Estimates for ideal, clean interfaces

monoclinic yttrium tantalate (001)/orthorhombic strontium zirconate (010) junction by estimated r²SCAN+rVV10 -> work of separation 1.32 J/m²
cubic scandium trialuminide (111)/hexagonal molybdenum mononitride (11-20) junction by estimated r²SCAN+rVV10 -> work of separation 3.56 J/m²
cubic ThRh3 (110)/cubic platinum (111) junction by estimated r²SCAN+rVV10 -> work of separation 4.18 J/m²
cubic zinc diselenide (110)/cubic lead selenide (110) junction by estimated r²SCAN+rVV10 -> work of separation 0.55 J/m²